Predictions of a model fitted to DFT for real and hypothetical materials:

crystal  space group  case  functional  remark  result
YTiO3Br  C2/m  T/K = 300  ML-r2SCAN  -  isotopically pure lattice thermal conductivity 3.23 W/(m K)
Sr2SnO2S2  C2/m  neutral O monovacancy (V_O), μ_O at the O-rich limit  ML-r2SCAN  -  formation energy 3.87 eV
amorphous Sb25Ge13Se62  -  -  ML-r2SCAN with HSE06's shift  a learned potential made the glass; this method failed a lab check  predicted Tauc gap 1.58 eV
SnPdSb  P63/mmc  (10-14) surface  ML-r2SCAN  -  work function 4.45 eV
ordered Hg0.2Zn0.8(1 2 3)  I4/m  -  ML-r2SCAN  -  work function 4.24 eV
Ca2GeS4  C2/m  -  ML-r2SCAN+rVV10  -  mean lattice thermal conductivity with one isotope of each element at 300 K by the Boltzmann equation in r2SCAN 2.53 W/(m K)
non-crystalline Si0.52B0.27Mg0.11Ga0.1O1.705  -  -  ML-r2SCAN  a learned potential made the glass  static dielectric constant 4.76
non-crystalline Si-H-N (16 at.% H and 13 at.% N, balance Si, density 2.489 g/cm³)  -  -  ML-r2SCAN+rVV10  a learned potential made the glass  formation energy 0.00 eV/atom